Estimates, from a fitted model

Each compound, then its ML-estimated atomic volume [Å³/atom]
Ga5S4: 21.1
Ag2Si3OF12: 13.69
Sm4N2O3 (C2/m): 16.27
BaCo12B6: 10.41
Ba5Eu8Zn1.6Cu2.4O21: 14.54
AgSn5H3N6: 14.85
FeHAlN2 (Pbcm): 9.44
Zr2TiC2: 14.19
La3BaLiMnO8: 13.47
MgO3: 10.40
SmAl2Co: 18.16
As2H10Se4N2O: 14.27
SmCrSi4: 15.99
Rb2BaMo2O8: 18.22
Cd3Pd3O2P: 15.23
H10C5Cl4O2: 11.96